Calculated results with some random noise added

{"compound": "theta-aluminium oxide", "system": "magnesium–gallium complex (Mg_Al–Ga_Al)", "method": "approximate HSE06", "binding energy of the complex (isolated defects minus complex) for Ga_Al⁰ + Mg_Al⁻ ⇌ (Ga_Al–Mg_Al)⁻ [eV]": -0.18}
{"compound": "4H-carborundum", "system": "carbon–silicon complex (C_i–Si_C)", "method": "approximate HSE06", "binding energy of the complex (isolated defects minus complex) for neutral pair from neutral constituents [eV]": 1.42}
{"compound": "monoclinic ZrO2", "space_group": "P21/c", "system": "C on O's site next to interstitial H", "method": "approximate HSE06", "(3+/+) CTL above the VBM [eV]": 2.69}
{"compound": "diamond-cubic elemental silicon", "space_group": "Fd-3m, cubic", "system": "silicon-vacancy-assisted migration of silicon-site carbon, charge state 0, unpaired electrons: 2", "method": "approximate r²SCAN", "remark": "If the spin changes on the way, to 0 unpaired electrons, the barrier in r2SCAN could be as low as 2.46 eV; If the spin changes on the way, to 0 unpaired electrons, the barrier in HSE06 could be as low as 2.37 eV", "migration barrier for 3D diffusion [eV]": 2.94}
{"compound": "wurtzite aluminium nitride", "system": "hafnium–germanium complex (Hf_Al–Ge_Al)", "method": "approximate HSE06", "(2+/0) CTL above the VBM [eV]": 4.17}
{"compound": "monoclinic hafnium dioxide", "space_group": "P21/c, monoclinic", "system": "tungsten–strontium complex (W_Hf–Sr_Hf)", "method": "approximate HSE06", "binding energy of the complex (isolated defects minus complex) for Sr_Hf²⁻ + W_Hf⁰ ⇌ (Sr_Hf–W_Hf)²⁻ [eV]": 0.39}
{"compound": "beta-Ga2O3", "space_group": "C2/m", "system": "Sn on Ga's site next to a vacancy of O", "method": "approximate HSE06", "remark": "Sn_Ga–v_O(+3) has rearranged away from the named sites", "binding energy of the complex (isolated defects minus complex) for Fermi level at the host's own trapped hole's level [eV]": -0.83}
{"compound": "orthorhombic yttrium trifluoride", "space_group": "Pnma, orthorhombic", "system": "migration of the platinum interstitial, charge state 0", "method": "approximate r²SCAN", "migration energy along [0 1 0] [eV]": 1.13}
{"compound": "low quartz (silicon dioxide)", "system": "vacancy–tin complex (Va_Si–Sn_Si)", "method": "approximate HSE06", "remark": "Sn_Si–v_Si(-2) can rearrange into a lower defect; Sn_Si–v_Si(-2) may not be converged; Sn_Si–v_Si(-4) may not be converged; Sn_Si–v_Si can rearrange into a lower defect", "(2-/4-) CTL above the VBM [eV]": 5.04}
{"compound": "diamond-cubic Ge", "space_group": "Fd-3m", "system": "C on Ge's site next to interstitial Li", "method": "approximate HSE06", "remark": "the host may rearrange around C_Ge–Li_i(-1); at or just beyond a band edge in HSE06", "(+/-) CTL above the VBM [eV]": 0.65}
{"compound": "C", "space_group": "Fd-3m", "system": "Sn migration by the interstitial mechanism, diamond-cubic, charge 0, unpaired electrons: 2", "method": "approximate r²SCAN", "remark": "If the spin changes on the way, to 0 unpaired electrons, the barrier in r2SCAN could be as low as 5.76 eV; If the spin changes on the way, to 0 unpaired electrons, the barrier in HSE06 could be as low as 5.79 eV; In r2SCAN, in the smaller cell, this record's own spin lies at only 5.92 eV at the highest saddle of the path with 0 unpaired electrons", "migration barrier for 3D diffusion [eV]": 7.09}
{"compound": "hafnium zirconate (HfZrO4)", "space_group": "Pc, monoclinic", "system": "yttrium–tungsten complex (Y_Zr–W_Hf), atomically ordered alloy", "method": "approximate HSE06", "remark": "some electrons of W_Hf–Y_Zr(-7) may be the host's own; W_Hf–Y_Zr(-7) may not be converged; some electrons of W_Hf(-6) may be the host's own; W_Hf(-6) may not be converged; the host may rearrange around W_Hf(-6)", "binding energy of the complex (isolated defects minus complex) for W_Hf⁶⁻ + Y_Zr⁻ ⇌ (W_Hf–Y_Zr)⁷⁻ [eV]": -1.02}
{"compound": "wurtzite GaN", "space_group": "P63mc", "system": "Li on Ga's site next to Sc on Ga's site", "method": "approximate HSE06", "binding energy of the complex (isolated defects minus complex) for Fermi energy at mid-gap [eV]": -0.15}
{"compound": "zircon-type hafnium orthosilicate", "system": "hydrogen–vacancy complex (H_i–Va_Hf)", "method": "approximate HSE06", "remark": "the host may rearrange around v_Hf–H_i(+2); the host may rearrange around v_Hf(+2)", "binding energy of the complex (isolated defects minus complex) for Fermi energy at the valence band edge [eV]": 0.95}
{"compound": "alpha-quartz germanium oxide", "system": "nitrogen–aluminum complex (N_O–Al_Ge)", "method": "approximate HSE06", "(+/0) CTL above the VBM [eV]": 2.3}
{"compound": "rock-salt magnesia", "space_group": "Fm-3m, cubic", "system": "migration of the chromium interstitial, charge state +3, unpaired electrons: 3", "method": "approximate r²SCAN", "remark": "1 of the search's elastic bands or relaxations gave no result, which could hide a lower path; In r2SCAN a form with the displaced host atom further from the guest, or the host further rearranged, lies up to 0.8 eV below the lowest compact form", "migration barrier for 3D diffusion [eV]": 1.74}
{"compound": "indium gallium zinc oxide (InGaZnO4)", "space_group": "P2/m, monoclinic", "system": "tin–lithium complex (Sn_Ga–Li_Zn), atomically ordered alloy", "method": "approximate HSE06", "binding energy of the complex (isolated defects minus complex) for Li_Zn⁰ + Sn_Ga⁺ ⇌ (Li_Zn–Sn_Ga)⁺ [eV]": 0.01}
{"compound": "wurtzite zinc(II) oxide", "space_group": "P63mc, hexagonal", "system": "sodium–magnesium complex (Na_Zn–Mg_Zn)", "method": "approximate HSE06", "remark": "a level of Na_Zn may be missing", "binding energy of the complex (isolated defects minus complex) for Fermi energy at the conduction band edge [eV]": -0.04}
{"compound": "cubic aluminium arsenide", "system": "vacant arsenic site", "method": "approximate HSE06", "(+/-) CTL below the CBM [eV]": 1.1}
{"compound": "In2O3", "space_group": "Ia-3", "system": "Ga migration by the vacancy mechanism, bixbyite, on In's site, paired with a vacancy of In, charge -3", "method": "approximate r²SCAN", "migration barrier for 3D diffusion [eV]": 1.91}
{"compound": "hexagonal lanthanum(III) oxide", "space_group": "P-3m1, trigonal", "system": "vacancy–vacancy complex (Va_O–Va_La)", "method": "approximate HSE06", "remark": "the host may rearrange around v_La–v_O(+2); a lower state of v_La–v_O(+2) may be missing; the host may rearrange around v_La–v_O(+1)", "(2+/+) CTL above the VBM [eV]": 1.6}